melt-quenched amorphous Si₂₀.₈Al₁₀La₉.₂O₃₉.₆N₂₀.₄ by an ML model of a learned potential → density (d) 3.83 g/cc
melt-quenched amorphous Al-Sr-Si-O (cation ratio Al:Sr:Si = 48:38:14) by an ML model of a learned potential → density (d) 3.46 g/cc